Surrogate-model predictions

Fm-3m ZrO2(110) on Fm-3m Li2S(110) | ML-estimated r²SCAN+rVV10 | interface separation energy 1.01 J m-2
film of Fe(110) on V-ended aluminium diboride-structured VB₂(0001) | ML-estimated r²SCAN+rVV10 (remark: this method has passed no lab check, and failed one on pairs that react) | work of interfacial separation per unit area 5.61 J m-2
NbO(100) with a PtGe₂(010) overlayer | ML-estimated r²SCAN+rVV10 | interface separation energy 2.82 J m-2
FePt(101) with a TiSi₂(111) (Fddd) overlayer | ML-estimated r²SCAN+rVV10 | interface separation energy 3.17 J m-2
I4/mmm TiAl3(101) on Fm-3m CoSi2(111) | ML-estimated r²SCAN+rVV10 | interface separation energy 3.22 J m-2
film of Rh(111) on Mo-ended A15-structured Mo₃Si(001) | ML-estimated r²SCAN+rVV10 (remark: this method has passed no lab check, and failed one on pairs that react) | work of interfacial separation per unit area 4.37 J m-2
YGe(001) with a Nb₃Au(100) overlayer | ML-estimated r²SCAN+rVV10 | interface separation energy 2.97 J m-2
R-3m PtCoO2(0001) on P21/c Pd7Se2(100) | ML-estimated r²SCAN+rVV10 | interface separation energy 4.01 J m-2
I-42d AgAlTe2(101) on C2/m CuNbO3(110) | ML-estimated r²SCAN+rVV10 | interface separation energy 0.95 J m-2
YSi(001) with a VRh₃(100) overlayer | ML-estimated r²SCAN+rVV10 | interface separation energy 3.66 J m-2
Au(111) on TiSi(110) (FeB structure) | ML-estimated r²SCAN+rVV10 (remark: this method has passed no lab check, and failed one on pairs that react) | work of interfacial separation per unit area 2.5 J m-2
film of Mg(0001) on CrB-structured VB(101) | ML-estimated r²SCAN+rVV10 (remark: this method has passed no lab check, and failed one on pairs that react) | work of interfacial separation per unit area 2.43 J m-2
RbO(011) with an YSi(001) overlayer | ML-estimated r²SCAN+rVV10 (remark: this method failed a lab check: work of separation) | interface separation energy 0.7 J m-2
LaOBr(001) with a MgRh₂O₄(100) overlayer | ML-estimated r²SCAN+rVV10 | interface separation energy 1.13 J m-2
Pm-3n Nb3Sn(111) on Fd-3m LiGa(111) | ML-estimated r²SCAN+rVV10 | interface separation energy 2.58 J m-2
Sr₂Nb₂O₇(010) with a ScPtSb(110) overlayer | ML-estimated r²SCAN+rVV10 | interface separation energy 0.83 J m-2